scandium sodium sulfide ScNaS3 [R-3] by ML-r2SCAN+rVV10 => electron effective mass m* 1.65 m0
Zn2SiTe4 [I-42m] by ML-r²SCAN => electron effective mass m* 0.53 m0
Na2TeO3(SeO3) [P213] by ML-r²SCAN => electron effective mass m* 1.71 m0
ordered In1.5Ga0.5S3 [I4_1/amd] by ML-r²SCAN => electron effective mass m* 0.207 m0
Fr2NaRuF6 [P21] by ML-r²SCAN => electron effective mass m* 35 m0
strontium indate [P6_322] by ML-r²SCAN => electron effective mass m* 0.31 m0
Ga2OF4 [I4/mmm] by ML-r²SCAN => electron effective mass m* 0.43 m0
HgHfF5 [C2/c] by ML-r²SCAN => electron effective mass m* 1.14 m0
LiPdPaO3 [Cmcm] by ML-r2SCAN+rVV10 => electron effective mass m* 4.1 m0
RbMgBiO4·6H2O [Pmn2_1] by ML-r2SCAN+rVV10 => electron effective mass m* 1.24 m0
VS4 [Cmce] by ML-r2SCAN+rVV10 => electron effective mass m* 1.32 m0
NdSbOS2 [P1] by ML-r²SCAN => electron effective mass m* 0.48 m0
Cs2CaPa2Zn4O11 [P6_3/m] by ML-r²SCAN => electron effective mass m* 6.3 m0
C9H10CeClO12 [P-1] by ML-r2SCAN+rVV10 => electron effective mass m* 11.7 m0
Ba3LaGaIr2O12 [R3m] by ML-r²SCAN => electron effective mass m* 3.4 m0
C16H28Ru2N2O22P4 [P-1] by ML-r2SCAN+rVV10 => electron effective mass m* 21.2 m0